Approximate values from a learned model for known or invented materials.

ML-HSE06 hybrid DFT gives Al5InZr5 (P-6m2) a predicted band gap of 0.00 eV. ML-r2SCAN+U predicts that BaFeO2 (P42/mmc) has an electron effective mass of 0.57 m_e. ML-r2SCAN+rVV10 gives amorphous Ti53Zr47 oxide (remark: a learned potential made the glass) a formation energy of -3.48 eV/atom. ML-r2SCAN meta-GGA predicts that the (113) face of AsPd5Tl (P4/mmm) has a work function of 4.63 eV. ML-r2SCAN+rVV10 predicts that amorphous Ni74Ti26 oxide (remark: a learned potential made the glass) has a Young's modulus of 113 GPa. ML-r2SCANh predicts that Cs4Gd3TiOF15 (Ama2) has an electronic permittivity of 2.29. ML-HSE06 hybrid DFT gives O9S2Sb2 (P4_12_12) (remark: without LO-TO splitting) a highest zone-center phonon of 1236 cm-1. ML-r2SCAN meta-GGA gives As3Hf5Zn (P6_3/mcm) a resistivity at 300 K of 56 μΩ cm. ML-r2SCAN+rVV10 gives Al-ended Ta2AlC(0001) (211 MAX structure) with a Zn(0001) overlayer (remark: this method failed a lab check) a work of separation of 1.99 J/m². ML-HSE06 hybrid DFT gives Sc4Mn2C3S3 (C2/c) a predicted band gap of 0.14 eV. ML-r2SCAN+rVV10 predicts that BaLaScSe2S2 (Imma) (at 300 K) has an isotopically pure lattice thermal conductivity of 1.85 W/(m K). ML-r2SCAN+U predicts that Al7BC2O8 (Cmc2_1) has a shear modulus of 81 GPa. ML-r2SCAN+rVV10 predicts that the (001) surface of La2Cu2Mn (Immm) has a work function of 2.48 eV. ML-r2SCAN meta-GGA gives the (010) surface of NbB (Cmcm) a surface energy of 3.42 J/m2. ML-r2SCAN+rVV10 predicts that Zn3O2S (P21) has a hole mass of 1.50 m_e. ML-HSE06 hybrid DFT gives gold incorporated on the selenium sublattice in Ag2CdSSe3Sn (Cm) (remark: further charges may be stable) a transition level above valence band (+1/0) of 0.37 eV.